Machine-learning estimates for known or invented materials.

a (001)-oriented Nb3As2 surface (I4/mmm, no. 139) was studied in ML-r²SCAN+rVV10, where its γ_surf equals 0.59 J m⁻².

Within ML-r²SCAN+rVV10, Ni(001) on a NaTaO3(001) substrate (remark: this method failed a lab check) is found to have a work of separation (WoS) of 1.47 J m⁻².

Within ML-r²SCAN with HSE06's shift, amorphous In56As35W9 oxide (remark: a learned potential made the glass; this method failed a lab check) is found to have a predicted Tauc bandgap Eg of 3.39 eV.

Within ML-r2SCAN meta-GGA, a (010)-oriented KBiP4O12 surface (P2_1/c, no. 14) is found to have an ionization energy of 8.01 eV.

Within ML-r2SCAN meta-GGA, Re2Mo2N5 (P1, no. 1) is found to have a shear modulus of 192 GPa.

Se at the Si position in inverse perovskite Ba3SiO was studied in ML-r²SCAN+rVV10 with HSE06 band edges (remark: further charges may be stable), where its (0/+1) thermodynamic transition level above the valence band edge equals 0.51 eV.

ZrNb6Co3Te2O24 (C2/m, no. 12) was studied in ML-r²SCAN+U, where its bulk modulus K equals 123 GPa.

Within ML-r²SCAN+rVV10, a Nb2O5(100)/SrY2O4(001) stack (remark: this method failed a lab check) is found to have a work of interfacial separation of 1.63 J m⁻².